- Ba2UNi6Sb3As3 [P2/m, No. 10]: ML-DFT-r2SCAN reflectance (dip in reflectance) 34.3 %
- La8ZnGa3Mo2Au3 [P31m, No. 157]: ML-DFT-r2SCAN reflectance (dip in reflectance) 54.6 %